Approximate values from a learned model for materials that may not exist (not first-principles results).

Sn3PbO8 (No. 10), (001) face | ML-r²SCAN | surface energy: 1.25 J/m²
SnHg3Mg8Se12 (No. 1), (1-14) face | ML-r²SCAN | surface energy: 0.36 J/m²